Q: What does ML-r2SCAN meta-GGA give for Sc4Ti3O12 [R-3] (at 300 K)?
A: The isotopically pure lattice thermal conductivity is 4 W/(m K).

Task: estimate the ML-r2SCAN meta-GGA result for Tm3O4F [R-3m] (temperature: 300).
Answer: mean lattice thermal conductivity with one isotope of each element at 300 K by the Boltzmann equation in r2SCAN 3.1 W/(m K)